# Neural-network predictions for known or invented materials (not first-principles results)

Task: estimate the ML model of a dielectric-dependent hybrid + SOC result for the PbTixGe1−xO3 (x = 0.25)–LaxY1−xScO3 (x = 0.5) heterointerface (substrate: La0.5Bi0.5AlO3(001)) (remark: this method failed a lab check).
Answer: electron barrier from the first layer into the second 2.7 eV

Q: What does ML-r2SCAN give for Cs2PbV2O7 (R-3m, rhombohedral)?
A: The energy of formation is -2.4 eV/atom.

Task: estimate the ML-r2SCAN result for amorphous Zr79Mg12Al9 oxide (remark: a learned potential made the glass).
Answer: static dielectric constant 22

Task: estimate the ML-r2SCAN+U result for Cs39Mg8Cr6Fe4As2F15 (P1, triclinic).
Answer: energy of formation -1.1 eV/atom

Q: What does ML-PBEsol give for Be16Cu8PdRh7 (P1, triclinic)?
A: The predicted band gap is 0.0 eV.

Task: estimate the ML model of a dielectric-dependent hybrid + SOC result for β-Al0.5Ga1.5O3/β-Al1.25In0.25Ga0.5O3 on β-Al0.25Ga1.75O3(−201) (remark: this method failed a lab check).
Answer: hole barrier from the first layer into the second 0.1 eV

Q: What does ML-r2SCAN+rVV10 with HSE06 band edges give for S-site As (AsS) in ZrS3 (P2_1/m, monoclinic) (remark: further charges may be stable)?
A: The transition level above valence band (0/-1) is 1.3 eV.

Q: What does ML-PBEsol give for the (10-10) facet of Re3Sb (R-3c, rhombohedral)?
A: The surface energy is 1.4 J/m2.

Task: estimate the ML-r2SCAN result for crystalline VWN2 on an amorphous ZrO2 substrate, interfacial oxygen 4.5 nm⁻² (remark: a learned potential made the glass; this method failed a lab check).
Answer: effective work function 4.8 eV

Q: What does an ML model of the study of adsorption in HSE06 (starting from r2SCAN's structures) give for the (0001) facet of Tb2PbTe (R-3m, rhombohedral)?
A: The adsorption energy of S by HSE06 is -2.5 eV.

Task: estimate the ML-r2SCAN result for amorphous Ba32La30Si23Ta15 oxide (remark: a learned potential made the glass).
Answer: static dielectric constant 15

Q: What does ML-r2SCAN give for the (Pd_Mn + Mn_Pd) defect complex in Y5MnZn3Cu2Pd (P6_3mc, hexagonal) (charge: 0)?
A: The energy to exchange two nearby atoms is 0.1 eV.

Task: estimate the ML-r2SCAN result for the (110) facet of Sr2P7At (P2_13, cubic).
Answer: ionization energy 5.0 eV

Task: estimate the ML-r2SCAN result for RaSrCa2O4 (Cmmm, orthorhombic).
Answer: static permittivity 26

Task: estimate the ML-r2SCAN result for Ni5Sn7 (I4mm, tetragonal).
Answer: plasma frequency 4.0 eV

Q: What does ML-HSE06 on a learned potential's paths give for Cd_i diffusion in HgCdTe2 (P-4m2, tetragonal) (ion charge: 2, path: the easiest)?
A: The migration barrier is 0.5 eV.